Surrogate-model predictions

At the ML-r2SCAN+rVV10 level, NaCl-type TmN(100) with a trirutile-type Bi2MgO6(110) overlayer shows an interfacial work of separation of 2.9 J/m2.